Estimates, from a fitted model

# ML-estimated volume per atom [Å³/atom]; ML-estimated melting temperature [K]
NaN = 14.57 730
CuMoH₁₁C₅ClO₇ = 10.28 540
F₉Na₂Re (No. 189) = 14.11 490
PdSe₂Tl₂ = 25.1 860
Mo₂O₈SbZn = 13.93 1000
PrCdMo2S8 = 23.3 1300
LiBr₀.₃₄I₀.₆₆ = 25.3 750
SmMgW2O8 (P-1) = 12.36 1600
Zn6RuSb2 = 18.59 950
K₃Mn₄O₁₃Pr₃W = 14.35 1600
AsBr₂H₂KO₉ = 14.05 540
titanium(IV) phosphide (No. 220) = 15.39 1800
Al₃Cl₇ = 27.4 380
As₂AuLa₂O = 21.9 1700
F₂Mn₅O₁₂Te₄ = 14.22 1200
Sr9Ga6F2 = 29.0 1200